{"compound": "C14H12NiGa4", "space_group": "C2/c, no. 15", "method": "ML-r2SCAN+rVV10", "predicted band gap [eV]": 1.57}
{"compound": "Ca2Co", "space_group": "P6222, no. 180", "method": "ML-r2SCAN meta-GGA", "average linear thermal expansivity at T = 300 K [×10⁻⁶ K⁻¹]": 16.8}
{"compound": "amorphous Pb-doped In2O3 (22 cation % Pb)", "method": "ML-r2SCAN meta-GGA", "remark": "a learned potential made the glass", "static relative permittivity εr": 17.6}
{"compound": "AlSb3SnZn", "space_group": "P3m1, no. 156", "method": "ML-r2SCAN meta-GGA", "E_f [eV per atom]": -0.10}
{"compound": "β-Al0.25In0.25Ga1.5O3/β-AlInxGa1−xO3 (x = 0.25) interface, coherently strained to (001)-oriented β-Al0.75Ga1.25O3", "method": "an ML model of a dielectric-dependent hybrid with spin–orbit coupling", "remark": "this method failed a lab check", "valence band discontinuity ΔEv (positive if higher in β-Al0.25In0.25Ga1.5O3) [eV]": 0.16}
{"compound": "AlxGa1−xAs (x = 0.8125)/In0.375Al0.625As0.5625Sb0.4375 interface, coherently strained to (001)-oriented Zn0.75Cd0.25Se", "method": "ML-HSE06 with spin–orbit coupling", "remark": "this method failed a lab check", "valence band discontinuity ΔEv (positive if higher in Al0.8125Ga0.1875As) [eV]": -0.79}
{"compound": "ZnPb2Sb3", "space_group": "P-4m2", "method": "ML-r2SCAN+rVV10", "predicted band gap [eV]": 0.00}
{"compound": "hcp wolfram", "system": "dilute solid solution of gallium", "method": "ML-r2SCAN meta-GGA", "solution energy E_sol (elemental solute reference) [eV]": 0.77}